Machine-learned estimates follow: all values approximate what the named method would give, and none is a calculation or measurement. Some random noise has been added.

Applied to substitutional aluminum on the Si site at the interface between Ba and SiGe (110) (remark: an idealized interface), ML-DFT (r2SCAN) gives the dopant segregation energy as -0.64 eV.
Within the ML-DFT (r2SCAN) approximation, the interfacial segregation energy for Ti₃Rh₅ on Si (111) with interstitial copper at the interface (remark: an idealized interface) takes the value -1.16 eV.
For substitutional tin at the interface that Ge (111) forms with Os (hcp) (remark: an idealized interface), the ML-DFT (r2SCAN) segregation energy per atom (most stable interface position minus a position inside the semiconductor) is -0.26 eV.
The binding energy (positive if they attract) (between neutral defects) that ML-hybrid DFT (HSE06) assigns to substitutional magnesium on the gallium site complexed with a boron interstitial (Mg_Ga–Bᵢ) in beta-Ga₂O₃ (C2/m) is about 4.6 eV.
Property: interstitial detachment energy (cost of moving the added interstitial far from the cluster, all species neutral); system: the complex formed when the Nb_i defect joins a complex of one vacancy and four Mg on adjoining lattice sites in α-germanium; ML-hybrid DFT (HSE06) value: about 2.5 eV.
For the Sn (100)/B-terminated ScB₂ (112̄1) (aluminium diboride structure) boundary decorated with carbon at 0.92 monolayer coverage (remark: this method has passed no lab check, and failed one on pairs that react), ML-r²SCAN+rVV10 gives the work of separation after relaxation as 0.60 J/m2.
If ML-DFT (r2SCAN) is used for an interface holding oxygen at 7.0 atoms per nm² between Pd (001) and Al₂O₃ (112̄0) (corundum structure) (remark: not checked against measurements), the resulting work of separation is 1.65 J/m2.
For Ru on Zr's site next to interstitial Li in monoclinic ZrO2 (P21/c), the binding energy (positive if they attract) (between neutral defects) expected from ML-hybrid DFT (HSE06) is 4.5 eV.
Checked the ML-DFT (r2SCAN) dopant segregation energy (positive if the dopant prefers the semiconductor interior to every interface site) for the PdGe/Si (111) heterointerface hosting an extra sulfur atom between lattice sites (remark: an idealized interface) and got -2.8 eV.
Question: For a hafnium vacancy adjacent to palladium at the hafnium position (V_Hf–Pd_Hf) in monoclinic HfZrO4 (Pc, no. 7, ordered alloy phase), what is the binding energy (positive if they attract) (between neutral defects) in ML-hybrid DFT (HSE06)? Answer: about 0.46 eV.
For the trap binding energy (last interstitial only, all species neutral, positive if trapped) of a vacancy decorated with four Sb on adjacent substitutional sites in diamond-cubic germanium with lithium at an interstitial site attached, ML-hybrid DFT (HSE06) yields 1.1 eV.
The ML-hybrid DFT (HSE06) functional places the pair binding energy (neutral defects, positive = bound) for a defect pair of a Hf interstitial and a Cr interstitial (Hfᵢ–Crᵢ) in zinc oxide at 0.56 eV.
Next is La on the Ge site complexed with Li on the Ge site in zinc blende SiGe (No. 216, an ordered alloy), where ML-hybrid DFT (HSE06) puts the binding energy (positive if they attract) (between neutral defects) at 2.21 eV.
The predicted best-site segregation energy for the NbPtSi/Ge (100) heterointerface hosting one hafnium atom in an interstitial position (remark: an idealized interface), using ML-DFT (r2SCAN), is -4.05 eV.
